Neural-network predictions.

[ML-HSE06 on a learned potential's paths] Ac(CN2)I in P21/m, #11, migration of the I vacancy, ion charge: 2, path: the easiest: migration barrier = 1.39 eV
[ML-r2SCAN on a learned potential's paths] La2Al9Zn9Co4 in P1, #1, migration of the Al vacancy, path: the easiest: migration barrier = 1.06 eV
[ML-HSE06 on a learned potential's paths] Sr5As2S2 in Pmc21, #26, migration of the Sr vacancy, ion charge: 2, path: the easiest: migration barrier = 0.77 eV
[ML-HSE06 on a learned potential's paths] CrSbO4 in I-4m2, #119, migration of the Cr vacancy, ion charge: 1, path: the easiest: migration barrier = 3.24 eV
[ML-HSE06 on a learned potential's paths] TiSn4O10 in P-421m, #113, migration of the O vacancy, ion charge: -2, path: the easiest: migration barrier = 1.04 eV
[ML-HSE06 on a learned potential's paths] Au2P2S6 in R-3m, #166, migration of the Au vacancy, ion charge: 2, path: the easiest: migration barrier = 0.85 eV
[ML-r2SCAN on a learned potential's paths] MnPd14Pt in Amm2, #38, Pt_{i} migration, path: the easiest: migration barrier = 0.75 eV
[ML-r2SCAN on a learned potential's paths] Zn2GeSiP4 in I-4, #82, Zn_{i} migration, ion charge: 3, path: the easiest: migration barrier = 0.48 eV